Machine-learning estimates for real and hypothetical materials (not calculations)

crystal & symmetry & method & electron band mass [m_e] \\
\hline
lithium vanadyl silicate & P4/nmm & ML-DFT-r2SCAN & 7.9 \\
PuBa2Cs2O6 & C2/m & ML-DFT-r2SCAN & 23.0 \\
AlYTeO6 & P4_2nm & ML-r2SCAN+rVV10 & 0.52 \\
C16H18FNO & P-1 & ML-r2SCAN+rVV10 & 6.9 \\
Cd2PuGeI6Cl6 & C2/m & ML-r2SCAN+rVV10 & 9.0 \\
FeKI3 & P4/mbm & ML-r2SCAN+U+rVV10 & 7.3 \\
BeNa4P2 & R-3m & ML-r2SCAN+rVV10 & 0.29 \\
CsZrTiNbO7 & P-1 & ML-DFT-r2SCAN & 4.9 \\
Na5GdW4O16 & I41/a & ML-DFT-r2SCAN & 6.9 \\
KNa2P & Pmmn & ML-r2SCAN+rVV10 & 0.169 \\
Fe2Nd2O5S2 & C2/m & ML-DFT-r2SCAN & 1.29 \\
NbTa3O6(SeO3)2 & P-3m1 & ML-DFT-r2SCAN & 1.03 \\